Properties predicted by machine learning for known or invented materials

We ran ML-r2SCAN+rVV10 on the wolframite-structured MgWO4(010)/Bi(0001) interface and found that its interfacial spacing d is 2.9 Å. We ran ML-r2SCAN+rVV10 on the V-terminated A15-structured V3Si(111)/Nb(110) interface and found that its interfacial spacing d is 1.8 Å.